Fe(110) on Hf-ended SrHfO3(101) (orthorhombic perovskite structure) by ML-r2SCAN+rVV10 with HSE06 band edges => Schottky barrier height for electrons 2.41 eV
Ni(111)/TiO2-terminated BaTiO3(001) interface by ML-r2SCAN+rVV10 with HSE06 band edges => Schottky barrier height for electrons 0.14 eV